Surrogate-model predictions

film of LaSn<sub>3</sub> (100) (Pm-3m) on TiAlN<sub>2</sub> (001) (P4/mmm) [rock salt (100)]; ML-predicted r2SCAN+rVV10; work of separation: 1.6 J/m²
P213 CoSi(110) on P63/mmc VP(10-10); ML-predicted r2SCAN+rVV10; work of separation: 2.7 J/m²